Estimates, from a fitted model

# ML-estimated C44 [GPa]; ML-estimated coefficient of thermal conductivity [W/(m K)]; ML-estimated modulus of rigidity [GPa]; ML-estimated atomic volume [Å³ per atom]
Ga2Sb | 26.5, 29.3, 24.0, 23
LaMg0.95Ge0.05 (Pm-3m) | 32.1, 6.9, 19.5, 31
Ge(MoO4)2 | 34.2, 4.04, 32.6, 14.0
Pr1.95Ce0.05O3 | 53, 2.40, 47.8, 16.1
LaNi | 20.4, 19.1, 13.8, 23
F2 | 1.66, 2.33, 3.52, 15.2
PbMg0.19Nb0.81O3 | 56, 1.22, 45.7, 13.6
LuNi2Si2C | 75, 19.3, 75, 13.1
Dy0.46W0.54 (Im-3m) | 42.4, 16.5, 42.5, 22
Sn0.97Ge0.03Se | 26.5, 1.30, 18.6, 27
In0.2Pd1.8 | 80, 48.9, 49.7, 15.2
Ge0.92Pd0.08 | 33.7, 17.6, 37.3, 19.1